ML estimates for known or invented materials (not first-principles results).

GaAu7Sb2Sn2 (space group I4/mmm, #139) | ML-r²SCAN | interband imaginary permittivity ε″ at 2 eV: 16.8
Ni11V2O16 (space group Cm, #8) | ML-r2SCAN+U shifted to the HSE06 gap | α at 589 nm (direct transitions only): 0.0 per μm
Sc10ZrO2N10 (space group P-1, #2) | ML-r²SCAN | estimated min. direct gap: 1.03 eV
Ba4F3Zn (space group Pmm2, #25) | ML-r²SCAN | E_form (SOC): -2.25 eV/atom
BaNbReO7 (space group P21) | ML-r²SCAN | maximum local magnetic moment: 0.59 Bohr magnetons
BaCu4 (space group I4/m) | ML-r²SCAN | daylight transmittance of a 10 nm film: 36.9 %
Zn3Ni2RhIn3 (space group P-62m, #189) | ML-r²SCAN | reflectivity at 633 nm: 51.2 %
YCu2Al3 (space group Cmcm, #63) | ML-r²SCAN | imaginary part of the dielectric function at 633 nm: 30.9